Q: What does ML-HSE06+SOC give for AlAs/InSb on InP(001) (remark: this method failed a lab check)?
A: The valence band offset of AlAs with respect to InSb is -1.53 eV.

Q: What does ML-HSE06+SOC give for the Al0.1875Ga0.8125As0.25Sb0.75/InxAl1−xAs (x = 0.6875) heterojunction (substrate: GaAs0.1875P0.8125(110)) (remark: this method failed a lab check)?
A: The valence band offset of Al0.1875Ga0.8125As0.25Sb0.75 with respect to In0.6875Al0.3125As is 0.76 eV.

Q: What does ML-HSE06+SOC give for the GaP/InAs1−xPx (x = 0.875) heterojunction (substrate: GaAs(001)) (remark: this method failed a lab check)?
A: The valence band offset of GaP with respect to InAs0.125P0.875 is -0.10 eV.

Task: estimate the ML-HSE06+SOC result for AlSb/In0.0625Al0.9375Sb on In0.125Al0.875Sb(001) (remark: this method failed a lab check).
Answer: valence band offset of AlSb with respect to In0.0625Al0.9375Sb -0.02 eV

Task: estimate the ML-HSE06+SOC result for Si0.5Ge0.5/In0.625Ga0.375P on Al0.625Ga0.375P(001) (remark: this method failed a lab check).
Answer: valence band offset of Si0.5Ge0.5 with respect to In0.625Ga0.375P 0.47 eV

Task: estimate the ML-HSE06+SOC result for Si0.375Ge0.625/CdS0.8125Te0.1875 on GaAs(001) (remark: this method failed a lab check).
Answer: valence band offset of Si0.375Ge0.625 with respect to CdS0.8125Te0.1875 0.99 eV

Q: What does ML-HSE06+SOC give for the AlxGa1−xAs (x = 0.875)/AlAs1−xPx (x = 0.5625) heterojunction (substrate: GaAs(110)) (remark: this method failed a lab check)?
A: The valence band offset of Al0.875Ga0.125As with respect to AlAs0.4375P0.5625 is 0.27 eV.

Task: estimate the ML-HSE06+SOC result for GaAs/In0.6875Al0.3125P on In0.125Ga0.875As(001) (remark: this method failed a lab check).
Answer: valence band offset of GaAs with respect to In0.6875Al0.3125P 0.61 eV

Q: What does ML-HSE06+SOC give for Si0.4375Ge0.5Sn0.0625/Si0.25Ge0.75 on Ge(110) (remark: this method failed a lab check)?
A: The valence band offset of Si0.4375Ge0.5Sn0.0625 with respect to Si0.25Ge0.75 is -0.08 eV.

Task: estimate the ML-HSE06+SOC result for GaAs/Zn0.6875Cd0.3125S0.125Se0.875 on Ge(001) (remark: this method failed a lab check).
Answer: valence band offset of GaAs with respect to Zn0.6875Cd0.3125S0.125Se0.875 0.87 eV

Q: What does ML-HSE06+SOC give for In0.4375Ga0.5625As/AlAs0.4375Sb0.5625 on InP(001) (remark: this method failed a lab check)?
A: The valence band offset of In0.4375Ga0.5625As with respect to AlAs0.4375Sb0.5625 is -0.01 eV.

Task: estimate the ML-HSE06+SOC result for the ZnSe/Al0.875Ga0.125As0.8125P0.1875 heterojunction (substrate: AlAs0.75P0.25(001)) (remark: this method failed a lab check).
Answer: valence band offset of ZnSe with respect to Al0.875Ga0.125As0.8125P0.1875 -0.41 eV